Estimated by a model fitted to DFT

Cu(100) grown on TaON(100) / ML-predicted r2SCAN+rVV10 (remark: this method failed a lab check: work of separation) / work of separation 1.5 J/m²
Ni3Sn4(001) grown on PdAs2(100) / ML-predicted r2SCAN+rVV10 / work of separation 1.6 J/m²
NiGe(101) grown on Sn(110) / ML-predicted r2SCAN+rVV10 / work of separation 2 J/m²
Ir(110) grown on PrAlO3(11-20) / ML-predicted r2SCAN+rVV10 (remark: this method failed a lab check: work of separation) / work of separation 2.3 J/m²
WN(0001) grown on Ti3SiC2(0001) / ML-predicted r2SCAN+rVV10 / work of separation 7 J/m²
SrCO3(101) grown on Ge2Sb2Te5(0001) / ML-predicted r2SCAN+rVV10 / work of separation 0.2 J/m²
SrPd5(10-10) grown on InGaN2(100) [wurtzite (11-20)] / ML-predicted r2SCAN+rVV10 (remark: this method failed a lab check: work of separation) / work of separation 2.3 J/m²
Ag(110) grown on Ta2Se(001) / ML-predicted r2SCAN+rVV10 / work of separation 0.9 J/m²